Ag2F8Ge [No. 12]; ML-r²SCAN+rVV10; formation energy -1.89 eV atom⁻¹
Au9Ga2Pt7 [No. 156]; ML-r²SCAN; formation energy -0.14 eV atom⁻¹
La12Ni16Sb3Sc4Sn29 [No. 35]; ML-GGA-PBEsol; formation energy -0.66 eV atom⁻¹
Ga2Ir2Zn [No. 127]; ML-r²SCAN; formation energy -0.36 eV atom⁻¹
GeIrMg4 [No. 15]; ML-r²SCAN; formation energy -0.29 eV atom⁻¹
F7LaZr [No. 4]; ML-r²SCAN; formation energy -3.92 eV atom⁻¹
GdRuPO [P4/nmm]; ML-HSE; formation energy -2.11 eV atom⁻¹
strontium sulfate [No. 63]; ML-r²SCAN; formation energy -2.40 eV atom⁻¹
dysprosium tungstate [No. 60]; ML-r²SCAN+rVV10; formation energy -2.87 eV atom⁻¹
Na3O9U2Y [No. 164]; ML-r²SCAN; formation energy -3.04 eV atom⁻¹
BaI6K5 [No. 12]; ML-r²SCAN+rVV10; formation energy -1.68 eV atom⁻¹
Cu7Ru9Sn2 [No. 65]; ML-r²SCAN; formation energy 0.13 eV atom⁻¹
AgNa2Se4Ta [No. 70]; ML-r²SCAN; formation energy -0.95 eV atom⁻¹
CsNbO4Tl2 [No. 44]; ML-r²SCAN; formation energy -1.95 eV atom⁻¹
LiS2Y [No. 166]; ML-HSE06+D3; formation energy -2.08 eV atom⁻¹
Ba3Pd [P42/mnm]; ML-r²SCAN; formation energy -0.33 eV atom⁻¹